A fitted model's guesses for materials that may not exist (not simulated directly).

With ML-r2SCAN, we obtain for tetragonal TbRh2Ti (P4/mmm) (remark: probably metallic, and in good metals electrons carry most of the heat) an amorphous limit of the lattice thermal conductivity of 0.728 W/m·K.